Task: estimate the ML-r²SCAN+rVV10 result for monoclinic MgInAlAs2Te in Cc, #9.
Answer: ΔHf -0.60 eV/atom

Task: estimate the ML-r²SCAN+U result for Ba2NiSeO6 in R-3m.
Answer: ΔHf -1.97 eV/atom

Task: estimate the ML-r²SCAN+rVV10 result for orthorhombic Cs2MoO4 in Pnma, #62.
Answer: ΔHf -2.31 eV/atom

Q: What does ML-r²SCAN give for cubic PaCoBi in F-43m, #216?
A: The ΔHf is -0.29 eV/atom.